At the ML-r2SCAN+rVV10 level, Ta(110) on Li3PO4(110) (lithiophosphate structure) (remark: this method failed a lab check) shows an ideal work of separation of 0.74 J m⁻².
According to ML-r2SCAN+rVV10, the RuAl(110)/Mn5Si3-type Ti5Si3(10−10) interface (remark: this method failed a lab check) has an ideal work of separation of 4.34 J m⁻².